Summary
Cs6U2Mo4O21
ML-estimated volume per atom: 20.6 Å³/atom